1. hexagonal Be2SiC2 (P63cm): ML-r²SCAN formation energy per atom -0.12 eV/atom
2. monoclinic AuIr2AgLa4Sr2 (Cm): ML-r²SCAN estimated Eg 0.00 eV
3. Bi3Se4Cl (C2/m), (201) surface: ML-r²SCAN+rVV10 ionization potential (IP) 5.99 eV
4. rhombohedral FrGeAt3 (R3m): ML-r²SCAN, quasi-harmonic to first order mean linear thermal expansion coefficient at room temperature from r2SCAN 25.1 ppm/K
5. TiNi2Ga on CdSe(0001): ML-r²SCAN with HSE06 band edges (remark: this method failed a lab check) electron injection barrier -0.48 eV
6. MoNi2ZnP3 (Pm): ML-r²SCAN+rVV10 plasma frequency 2.94 eV
7. orthorhombic TiLa2O5, F atom occupying an O lattice site, at the chemical potential limit most favorable to the defect: ML-r²SCAN with HSE06 band edges (remark: further charges may be stable) E_form (EF at midgap) -1.28 eV
8. P4/nmm LaSF(001) on P4/mmm FePd(001): ML-r²SCAN+rVV10 (remark: this method failed a lab check) ideal work of separation (W_sep) 2.01 J/m²
9. orthorhombic Sn2CaS3 (Pmn21): ML-r²SCAN+rVV10 mh 0.220 m₀
10. tetragonal Zn2Os2Fe2WTi (I-42d): ML-r²SCAN shear modulus G 83 GPa
11. ZrN contact to InGaAs2 (001): ML-r²SCAN with HSE06 band edges (remark: this method failed a lab check) electron injection barrier -0.04 eV
12. Pd(001) on Sn-ended CaSnO3(010) (orthorhombic perovskite structure): ML-r²SCAN+rVV10 (remark: this method failed a lab check) separation work 1.88 J/m²